Predictions of a model fitted to DFT for real and hypothetical materials (not simulated directly).

Compound  Theory  Remark  Result
In0.5Ga0.5P/AlAs0.75Sb0.25 on GaAs(001)  ML-HSE06 + spin-orbit coupling  this method failed a lab check  VBO (first layer relative to the second layer) -0.43 eV
AlGaAs₂(100) (P4̄m2) [zincblende (110)] with a Ti₅Se₄(110) (I4/m) overlayer, lattice match 2  ML-r2SCAN+rVV10  this method failed a lab check  ideal work of separation 0.66 J/m2
Ge channel with an a-Al₂Si₂O₇ dielectric  ML-r2SCAN with hybrid band edges  a learned potential made the glass; this method failed a lab check  CBO (insulator relative to the semiconductor) 3.91 eV
Al(111) coating on litharge-structured PbO(001)  ML-r2SCAN+rVV10 with HSE06 band edges  -  n-type Schottky barrier height 0.74 eV